Surrogate-model predictions

I4_1/amd TiO2(112) on top of Fm-3m CaO(100); estimated r2SCAN+rVV10; work of separation 0.6 J/m^2
Pb(111) on YSi(111) (CrB structure); estimated r2SCAN+rVV10 (remark: this method has passed no lab check, and failed one on pairs that react); work of separation 1.2 J/m^2
Pm-3m YPt3(110) on top of P6_3/mmc InGaO3(11-20); estimated r2SCAN+rVV10 (remark: this method failed a lab check: work of separation); work of separation 2.2 J/m^2
I4/mmm MoSi2(001) on Fm-3m BaS(100); estimated r2SCAN+rVV10 (remark: this method failed a lab check: work of separation); work of separation 0.7 J/m^2
Pm-3m ErMg(100) on F-43m Li2AgSb(110); estimated r2SCAN+rVV10 (remark: this method failed a lab check: work of separation); work of separation 1.8 J/m^2
Pm-3m NdB6(111) on top of P4/mmm Sr2Nb5O9(001); estimated r2SCAN+rVV10; work of separation 1.2 J/m^2
Im-3m Nb(110) on top of Cmcm SrSn(111); estimated r2SCAN+rVV10; work of separation 2 J/m^2
P4/mbm Nb3B2(100) on top of Pm-3n V3Sb(110); estimated r2SCAN+rVV10; work of separation 5.7 J/m^2
Fm-3m ScS(100) on top of Pbca ZnAs(001); estimated r2SCAN+rVV10 (remark: this method failed a lab check: work of separation); work of separation 0.8 J/m^2
Pm-3m Ni3Si(111) on top of R-3m Sr3V2O8(0001); estimated r2SCAN+rVV10 (remark: this method failed a lab check: work of separation); work of separation 0.6 J/m^2
R-3c CaCO3(0001) on top of Cmcm Ca3VN3(010); estimated r2SCAN+rVV10; work of separation 0.7 J/m^2
I4_1md NbAs(103) on top of Fm-3m Ca(100); estimated r2SCAN+rVV10; work of separation 1.9 J/m^2
Pa-3 RuSe2(100) on F-43m ZnTe(100); estimated r2SCAN+rVV10; work of separation 1 J/m^2
Pnma SrNbO3(010) on Fm-3m NaBr(100); estimated r2SCAN+rVV10 (remark: this method failed a lab check: work of separation); work of separation 1.1 J/m^2
P4/mmm FePt(001) on top of R-3 La4Ti3O12(10-14); estimated r2SCAN+rVV10 (remark: this method failed a lab check: work of separation); work of separation 1.4 J/m^2
Pnma Ni2Si(100) on P2/c ZnWO4(110); estimated r2SCAN+rVV10 (remark: this method failed a lab check: work of separation); work of separation 1.6 J/m^2
Fm-3m BaF2(110) on top of P3m1 CuScS2(11-20); estimated r2SCAN+rVV10; work of separation 0.9 J/m^2
I4/mmm In(101) on Ibam SiSe2(100); estimated r2SCAN+rVV10 (remark: this method failed a lab check: work of separation); work of separation 0.2 J/m^2
Sr(001) on fluorite-structured CoSi2(110); estimated r2SCAN+rVV10 (remark: this method has passed no lab check, and failed one on pairs that react); work of separation 1.9 J/m^2
P2_12_12_1 BeO2H2(001) on top of I4/mmm Cs2HgO2(001); estimated r2SCAN+rVV10; work of separation 0.5 J/m^2
Zr(0001) on Si-terminated 312 MAX-structured Ti3SiC2(0001); estimated r2SCAN+rVV10 (remark: this method has passed no lab check, and failed one on pairs that react); work of separation 4.4 J/m^2
Pm-3m TiIr3(100) on top of I4_1/amd Mo2N(001); estimated r2SCAN+rVV10; work of separation 4.4 J/m^2
Pm-3m ScPd3(110) on top of Pm-3m NdZn(100); estimated r2SCAN+rVV10; work of separation 3.4 J/m^2
P4/mmm FeNi(001) on top of R-3m PtTe(0001); estimated r2SCAN+rVV10; work of separation 1.7 J/m^2